1. PbHf0.25Sn0.75O3/KTaO3 on Ca0.5Pb0.5Hf0.25Sn0.75O3(001): an ML model of a dielectric-dependent hybrid+SOC (remark: this method failed a lab check) conduction band offset (second layer relative to the first layer) -0.51 eV